Surrogate-model predictions

At the ML-predicted HSE06 level, the strontium–beryllium complex ($\mathrm{Sr_{Hf}}$–$\mathrm{Be_{i}}$) in monoclinic hafnia (remark: shallow levels aren't counted) shows a transition level above valence band (+2/0) of 0.72 eV.

At the ML-HSE06 level, the arsenic–oxygen complex ($\mathrm{As_{Ga}}$–$\mathrm{O_{N}}$) in gallium(III) nitride (remark: shallow levels aren't counted) shows a transition level above valence band (+3/+1) of 1.29 eV.

At the ML-predicted HSE06 level, the tantalum–cobalt complex ($\mathrm{Ta_{Al}}$–$\mathrm{Co_{i}}$) in aluminum nitride shows a binding energy (positive if they attract) (Ta_Al(+2) + Co_i(+2) → Ta_Al–Co_i(+4)) of -1.8 eV.

According to ML-estimated HSE06, interstitial fluorine diffusion in tetragonal STO (1+ charge state) has a migration barrier of 2.33 eV.

According to ML-r²SCAN, diffusion of carbon-site nitrogen via carbon vacancies in 4H-silicon carbide (1+ charge state) has a migration barrier of 4.26 eV.

At the ML-estimated HSE06 level, the silicon–copper complex ($\mathrm{Si_{Al}}$–$\mathrm{Cu_{i}}$) in alpha-aluminum oxide (#167) shows a binding energy (positive if they attract) (Si_Al(-1) + Cu_i(-1) → Si_Al–Cu_i(-2)) of 2.17 eV.

At the estimated HSE06 level, the iodine–lithium complex ($\mathrm{I_{O}}$–$\mathrm{Li_{Ti}}$) in anatase titania shows a binding energy (positive if they attract) (I_O(+3) + Li_Ti(-1) → I_O–Li_Ti(+2)) of 2.66 eV.

According to ML-predicted HSE06, the silver–oxygen complex ($\mathrm{Ag_{Si}}$–$\mathrm{O_{i}}$) in silicon has a binding energy (positive if they attract) (Fermi level at mid-gap) of 0.5 eV.